Estimated by a model fitted to DFT

## film of cubic LaPd3(100) on orthorhombic Rh2S3(010)
surrogate r2SCAN+rVV10 results
remark: this method failed a lab check: work of separation
ideal work of separation: 2.5 J/m²

## film of cubic Th(110) on cubic Ta3Al2C(110)
surrogate r2SCAN+rVV10 results
ideal work of separation: 3.45 J/m²

## P63/mmc Zr(0001) on Im-3m Fe(100)
surrogate r2SCAN+rVV10 results
ideal work of separation: 4.8 J/m²

## film of W(110) [Pm-3n] on cubic MgCu2(100)
surrogate r2SCAN+rVV10 results
ideal work of separation: 3.82 J/m²